Neither calculated nor measured, every value below is a machine-learned model's estimate of what the named method would find. Some random noise has been added.

Going by ML-predicted HSE06, the complex binding energy (sum of the two neutral formation energies minus that of the neutral pair) for α-Al2O3 containing a single Pd interstitial and Te at a site normally held by O as nearest neighbours should be 1.2 eV.
We report the ML-predicted HSE06 complex binding energy (sum of the two neutral formation energies minus that of the neutral pair) for the 1NN complex of a single Zn atom replacing Mo with one Au atom adsorbed on the sheet in monolayer MoS2 as 1.5 eV.
The ML-predicted HSE06 prediction for the pairwise binding energy of a complex of a single H interstitial and substitutional H on the N site at nearest-neighbour separation in wurtzite GaN (remark: all defects neutral) is 2.7 eV.
Q: What is the ML-predicted r2SCAN relaxed separation energy per unit area for Ta2Si(101) (CuAl2 structure) covered first with S at an areal density of 8.2 nm^-2 and then with Sb(0001) (remark: not checked against measurements)? A: 0.1 J/m².
The value we adopt for the ML-predicted HSE06 association energy (energy released on pairing, with all species neutral) of zinc-blende GaP with the Au-on-Ga substitution sitting right next to the Mn-on-Ga substitution is about 0.8 eV.
In this work, the pair binding strength (energy by which the neutral pair lies below its separate neutral constituents) for the nearest-neighbour pair of a single As atom replacing O and Mo substituting for Ga in Ga2O3 at the ML-predicted HSE06 level is about -0.5 eV.
Note that the ML-predicted HSE06 pair binding strength (energy by which the neutral pair lies below its separate neutral constituents) for the nearest-neighbour pair of an extra Au atom on the monolayer and P at a site normally held by S in monolayer WS2 is 2.07 eV.
For one O atom in an interstitial position at the Ge(001) face beneath a layer of Bi (arsenic type) (remark: an idealized interface), the ML-predicted r2SCAN segregation energy (minimum dopant energy over interface sites minus its energy within the semiconductor) is about -0.3 eV.
For a defect pair in Si with the Nb_i defect next to an interstitial Zn atom (remark: all defects neutral), we find the ML-predicted HSE06 defect-pair binding energy to be about 1.0 eV.
The predicted pair binding strength (energy by which the neutral pair lies below its separate neutral constituents) for a complex of Te occupying one As site and vanadium at an interstitial site at nearest-neighbour separation in GaAs, using ML-predicted HSE06, is about 0.39 eV.
